Neural-network predictions for known or invented materials.

AlV on amorphous SiO2 by ML-DFT-r2SCAN (remark: a learned potential made the glass) => unrelaxed work of separation 0.73 J/m^2
TiW2Al in No. 225 by ML-DFT-r2SCAN => resistivity ρ at 300 K 51 micro-ohm cm
amorphous germanium-arsenic-selenium (15 at.% Ge, 43 at.% As and 42 at.% Se) by ML-r2SCAN+D3 (remark: a learned potential made the glass) => formation energy per atom -0.03 eV/atom
monolayer α-In2Se3 (tetrahedral In down) on Bi(01-12) by ML-r2SCAN+rVV10 with HSE06 band edges (remark: this method failed a lab check) => Schottky barrier height for electrons 0.29 eV
Sn in No. 194, In in dilute solid solution by ML-DFT-r2SCAN => solution energy E_sol (elemental solute reference) 0.30 eV
AgSn6GePAu (010) in No. 11 by ML-DFT-r2SCAN => WF 4.28 eV
AgCoInF6 in C2/c by ML-DFT-r2SCAN => incompressibility 46.6 GPa
Lu2MnZrO6 in No. 19, temp. 300 K by ML-r2SCAN+U => lattice thermal conductivity without isotope scattering 3.7 W/(m·K)
chalcopyrite AgAlTe2, Te vacancy, optimal growth conditions for forming the defect by ML-r2SCAN+rVV10 with HSE06 band edges (remark: further charges may be stable) => E_form (EF at midgap) 2.18 eV
Be27PoS26 in No. 160, Be vacancy, optimal growth conditions for forming the defect by ML-r2SCAN+rVV10 with HSE06 band edges (remark: further charges may be stable) => E_form (EF at midgap) 0.42 eV
CaIn2P2 in No. 194, V_Ca migration, path: the easiest by ML-r2SCAN+rVV10 on a learned potential's paths => Em 1.49 eV
VPd2 on a H-terminated diamond (111) substrate by ML-DFT-r2SCAN => γ_int 0.60 J/m^2
Ba3MnTi2O9 in No. 186 by ML-DFT-HSE06 => optical permittivity ε_opt 5.15
TaC (100) contact to ML PtTe2 by ML-r2SCAN+rVV10 => unrelaxed work of separation W_sep 0.96 J/m^2
Ta2W (110) in No. 139 by ML-DFT-r2SCAN => E_surf 2.87 J/m^2
Ir(001) on MgB2(10−11) (aluminium diboride structure) by ML-r2SCAN+rVV10 (remark: this method failed a lab check) => separation work 4.65 J/m^2